Estimates for ideal, clean interfaces

We ran surrogate r2SCAN+rVV10 on Fm-3m BaS(100)/Fm-3m MgSe(100) and found that its work of separation W_sep is 0.45 J m-2.

We ran surrogate r2SCAN+rVV10 on the interface between Fe(110) and TaB(111) (remark: this method has passed no lab check, and failed one on pairs that react) and found that its work of separation W_sep is 4.67 J m-2.

When P21/m PbTi3O7(001) on P63/mmc BN(0001) is calculated with surrogate r2SCAN+rVV10, the work of separation W_sep is 0.38 J m-2.

When P3_121 IrGe4(0001)/P6_3/mmc Ti(0001) is calculated with surrogate r2SCAN+rVV10, the work of separation W_sep is 4.02 J m-2.

When F-43m BP(110)/F-43m CdTe(110) is calculated with surrogate r2SCAN+rVV10, the work of separation W_sep is 0.79 J m-2.

When P-3m1 MgAl2C2(0001) on F-43m CdTe(111)B is calculated with surrogate r2SCAN+rVV10, the work of separation W_sep is 0.67 J m-2.

When P-3m1 CaCd2P2(0001)/P6_3/m Si3N4(10-10) is calculated with surrogate r2SCAN+rVV10, the work of separation W_sep is 1.7 J m-2.

When P6_3/mcm Mn5Ge3(10-10)/R-3m RbTmS2(10-14) is calculated with surrogate r2SCAN+rVV10 (remark: this method failed a lab check: work of separation), the work of separation W_sep is 0.98 J m-2.

When the interface between K(110) and Ta2O5(100) is calculated with surrogate r2SCAN+rVV10 (remark: this method failed a lab check: a work of adhesion's change between two substrates), the work of separation W_sep is 0.85 J m-2.

When P-3m1 SiTe2(0001)/Pm-3n V3Ge(111) is calculated with surrogate r2SCAN+rVV10, the work of separation W_sep is 3.39 J m-2.

We ran surrogate r2SCAN+rVV10 on P4_2/mnm GeO2(101)/R-3c NdAlO3(0001) and found that its work of separation W_sep is 1.47 J m-2.

When P-3m1 SrMg2Bi2(0001)/I4/mmm Ba2ZrO4(001) is calculated with surrogate r2SCAN+rVV10, the work of separation W_sep is 1.06 J m-2.

When Fm-3m ScS(100)/Fm-3m ThGe(100) is calculated with surrogate r2SCAN+rVV10, the work of separation W_sep is 1.12 J m-2.

We ran surrogate r2SCAN+rVV10 on P4_2/mnm IrO2(101)/I4/mmm K2HgO2(110) (remark: this method failed a lab check: work of separation) and found that its work of separation W_sep is 1.39 J m-2.

We ran surrogate r2SCAN+rVV10 on P-3m1 MgBr2(0001)/I4mm Pb2ZrTiO6(100) [perovskite (110)] and found that its work of separation W_sep is 0.28 J m-2.

When Cmcm YGe3(001)/R-3m GaGeTe(0001) is calculated with surrogate r2SCAN+rVV10 (remark: this method failed a lab check: work of separation), the work of separation W_sep is 0.43 J m-2.